Estimated by a model fitted to DFT

We ran ML-estimated r2SCAN+rVV10 on a hcp erbium(10-10)/orthorhombic tungsten ditelluride (001) stack and found that its work of separation W_sep is 1.65 J/m².

We ran ML-estimated r2SCAN+rVV10 on a film of vanadium(110) on V-ended A15-type trivanadium silicide (001) (remark: this method has passed no lab check, and failed one on pairs that react) and found that its work of separation W_sep is 5.03 J/m².

We ran ML-estimated r2SCAN+rVV10 on a cubic TmAu(110)/tetragonal Cu2ZnSiTe4(110) stack (remark: this method failed a lab check: work of separation) and found that its work of separation W_sep is 1.58 J/m².

We ran ML-estimated r2SCAN+rVV10 on a B2 TmTl(100)/orthorhombic indium phosphate (011) stack (remark: this method failed a lab check: work of separation) and found that its work of separation W_sep is 3.7 J/m².

When a cubic magnesium germanide (110)/tetragonal actinium oxybromide (001) stack is calculated with ML-estimated r2SCAN+rVV10, the work of separation W_sep is 0.29 J/m².

We ran ML-estimated r2SCAN+rVV10 on a tetragonal NbRu(111)/hexagonal tungsten carbide (11-20) stack and found that its work of separation W_sep is 4.9 J/m².

We ran ML-estimated r2SCAN+rVV10 on a cubic neodymium hexaboride (111)/α-Tl(0001) stack and found that its work of separation W_sep is 0.85 J/m².

We ran ML-estimated r2SCAN+rVV10 on a film of palladium(111) on scheelite-type YLF(112) (remark: this method failed a lab check: a work of adhesion's change between two substrates) and found that its work of separation W_sep is 0.57 J/m².